Machine-learning estimates for real and hypothetical materials (not simulated directly)

[ML-r2SCAN+U] Sr2YCo2GaO7 (Ima2), at 300 K: LTC along the c-axis = 2.54 W m⁻¹ K⁻¹
[ML-r2SCAN+U and HSE06] ZnFeTi(AsO4)3 (P-1): ε_ion = 10.9